Output of a DFT surrogate for known or invented materials.

With ML-r2SCAN+D3, we obtain for amorphous Ge₀.₄₇Se₀.₅₃ (remark: a learned potential made the glass) a formation energy per atom of -0.15 eV/atom.

With ML-r2SCAN, we obtain for amorphous As oxynitride with 23% N (remark: a learned potential made the glass) a formation energy per atom of -1.42 eV/atom.

Calculations on amorphous Ge₀.₁₂As₀.₃₃Te₀.₅₅ with ML-r2SCAN+D3 (remark: a learned potential made the glass) yield a formation energy per atom of 0.11 eV/atom.

With ML-r2SCAN, we obtain for amorphous silicon tantalum titanium oxynitride (Ta/(Si+Ta+Ti) = 0.11, Ti/(Si+Ta+Ti) = 0.06, N/(N+O) = 0.12) (remark: a learned potential made the glass) a formation energy per atom of -2.65 eV/atom.

With ML-r2SCAN+D3, we obtain for amorphous As₀.₄₈Sb₀.₁Te₀.₂₆Se₀.₁₆ (remark: a learned potential made the glass) a formation energy per atom of 0.07 eV/atom.

With ML-r2SCAN, we obtain for amorphous silicon aluminum strontium oxynitride (Al/(Si+Al+Sr) = 0.21, Sr/(Si+Al+Sr) = 0.11, N/(N+O) = 0.05) (remark: a learned potential made the glass) a formation energy per atom of -2.90 eV/atom.

With ML-r2SCAN+D3, we obtain for amorphous Ga₀.₀₉Ge₀.₁₄As₀.₁₇Te₀.₂₈S₀.₃₂ (remark: a learned potential made the glass) a formation energy per atom of -0.16 eV/atom.

Calculations on amorphous Si₀.₅₃Sr₀.₂₅Al₀.₂₂O₁.₆₄ with ML-r2SCAN (remark: a learned potential made the glass) yield a formation energy per atom of -3.10 eV/atom.